Estimates, from a fitted model

Columns: ML-estimated refraction index; ML-estimated Debye θ [kelvins]; ML-estimated mean atomic volume [Å³ per atom]; ML-estimated enthalpy of formation ΔH_f [eV per atom]; ML-estimated dielectric constant ε_∞
Mn₃Ga₂Ca₃O₁₂ = 2.18 560 11.23 -2.48 4.63